Approximate values from a learned model for real and hypothetical materials

ML-r2SCAN meta-GGA gives BeSnP2 in I-42d a highest infrared-active longitudinal optical mode frequency of 575 cm⁻¹.

ML-r2SCAN+rVV10 and r2SCAN gives BaSrCdP2 in #36 a highest infrared-active longitudinal optical mode frequency of 290 cm⁻¹.